Estimates for ideal, clean interfaces

With surrogate r2SCAN+rVV10, we obtain for MnPt(001) deposited on AgInS2(101) (remark: this method failed a lab check: work of separation) a work of separation of 2.18 J/m².

Calculations on BaAgSb(0001) deposited on CdCl2(0001) with surrogate r2SCAN+rVV10 yield a work of separation of 0.3 J/m².

Calculations on P63/mmc Re(0001) on P-3m1 SrZn2As2(0001) with surrogate r2SCAN+rVV10 (remark: this method failed a lab check: work of separation) yield a work of separation of 2.38 J/m².

Calculations on NiSb2(101) deposited on Ru(0001) with surrogate r2SCAN+rVV10 yield a work of separation of 2.71 J/m².

Calculations on Cu3Au(111) deposited on Fe4N(100) with surrogate r2SCAN+rVV10 yield a work of separation of 3.4 J/m².

Calculations on KCuO2(010) deposited on Ge4As2Te7(0001) with surrogate r2SCAN+rVV10 yield a work of separation of 0.2 J/m².

With surrogate r2SCAN+rVV10, we obtain for InSb(110) deposited on AgAuF4(110) a work of separation of 0.95 J/m².

With surrogate r2SCAN+rVV10, we obtain for Pa-3 PdSb2(100) on Fm-3m Rh(111) a work of separation of 2.53 J/m².